Neural-network predictions for known or invented materials (not simulated directly):

an ML model of a dielectric-dependent hybrid with spin–orbit coupling predicts that the junction between β-Al0.75In0.25GaO3 and β-Al0.5Ga1.5O3, strained to β-Ga2O3 (010) (remark: this method failed a lab check) has a valence-band offset (β-Al0.75In0.25GaO3 minus β-Al0.5Ga1.5O3) of -0.06 eV.
ML-r²SCAN predicts that CaGeIrZn (R3m) has a bare plasma frequency ω_pl of 5.00 eV.
ML-r2SCAN with hybrid band edges predicts that a 4H-SiC channel with an amorphous Y0.7Zn0.3O1.35 dielectric (remark: a learned potential made the glass; this method failed a lab check) has an electron tunneling barrier of -0.54 eV.
ML-r2SCAN+U predicts that a CoF6Sr2(010) slab (P21/c) (from the bulk band edges) has an ionization potential (IP) of 6.48 eV.
ML-r²SCAN gives Ag18Au3Cu3LiSn6 (Fmmm) a predicted band gap E_g of 0.00 eV.
ML-r2SCAN+rVV10 with HSE06 band edges gives monolayer HfSe2 on 1T-TaS2 (remark: this method failed a lab check) an n-type Schottky barrier height of 0.46 eV.
ML-r2SCAN+rVV10 gives amorphous Nb0.79Ge0.21O0.85N1.03 (remark: a learned potential made the glass) a density (d) of 4.97 g/cc.
ML-r2SCAN with HSE06's shift predicts that amorphous Si0.72Al0.15B0.13O1.28N0.38 (remark: a learned potential made the glass; this method failed a lab check) has a predicted Tauc band gap of 5.79 eV.
ML-r2SCAN+U predicts that a CuF7NaZn2(100) slab (C2/c) has a specific surface energy of 0.50 J/m^2.
ML-r2SCAN+rVV10 with HSE06 band edges gives Ir(111) on Nb2O5(110) (B-type pentoxide structure) an n-type Schottky barrier height of 1.49 eV.
ML-r2SCAN+D4 gives a manganese dibromide(001) slab (P212121) a specific surface energy of 0.19 J/m^2.
ML-r²SCAN predicts that K3Nb2O8Y (Cc) has a predicted band gap E_g of 4.58 eV.
ML-r²SCAN gives a Ga2Na2Zn15(01-11) slab (R-3m) a specific surface energy of 0.82 J/m^2.
ML-r2SCAN+rVV10 predicts that Cl3CsZn (C2/m) (evaluated at temperature T = 300 K) has an isotopically pure lattice thermal conductivity of 0.46 W/mK.
ML-r2SCAN+rVV10 gives the R-3c Al2O3 (01-12)/P-3m1 AgScSe2 (10-10) interface (remark: this method failed a lab check) an ideal work of separation (W_sep) of 0.85 J/m^2.
ML-r2SCAN+rVV10 with HSE06 band edges gives Fm-3m Ca(100) on P-3m1 Ba5Nb4O15(0001) (remark: this method failed a lab check) an n-type Schottky barrier height of 0.42 eV.